Estimated by a model fitted to DFT

Q: What does surrogate r²SCAN+rVV10 give for cubic Si(111)/orthorhombic PtF4(110)?
A: The interfacial work of separation is 2.85 J m-2.

Q: What does surrogate r²SCAN+rVV10 give for antifluorite Ir2P(110)/TaN(11-20) (P-62m)?
A: The interfacial work of separation is 2 J m-2.

Task: estimate the surrogate r²SCAN+rVV10 result for rutile IrO2(110)/tetragonal PdS(001) (remark: this method failed a lab check: work of separation).
Answer: interfacial work of separation 1.29 J m-2

Task: estimate the surrogate r²SCAN+rVV10 result for Fd-3m MgIn2S4(100) on Cmc21 Rb2Se3(010).
Answer: interfacial work of separation 0.57 J m-2